Estimates for ideal, clean interfaces

1. film of ThNi2(10-10) on β-MoTe2(001): ML-r²SCAN+rVV10 work of interfacial separation 1.81 J m⁻²
2. film of P(010) on RbCaF3(110): ML-r²SCAN+rVV10 work of interfacial separation 0.31 J m⁻²
3. Cmcm TaB(001) on P63/mmc LaSeF(10-10): ML-r²SCAN+rVV10 (remark: this method failed a lab check: work of separation) work of interfacial separation 1.32 J m⁻²
4. film of CuAu(110) on MgO(100): ML-r²SCAN+rVV10 (remark: this method failed a lab check: work of separation) work of interfacial separation 0.8 J m⁻²
5. Pm-3m TiRu(111) on R-3m Bi2Te2S(0001): ML-r²SCAN+rVV10 (remark: this method failed a lab check: work of separation) work of interfacial separation 2.49 J m⁻²
6. film of CuAu3(100) on CuS2(100): ML-r²SCAN+rVV10 work of interfacial separation 1.62 J m⁻²
7. Zn(0001) on SiO2(001) (α-cristobalite structure): ML-r²SCAN+rVV10 (remark: this method failed a lab check: a work of adhesion's change between two substrates) work of separation (WoS) 1.05 J m⁻²
8. P-3m1 Ta2C(10-10) on Pm-3m TiIr3(100): ML-r²SCAN+rVV10 work of interfacial separation 6.47 J m⁻²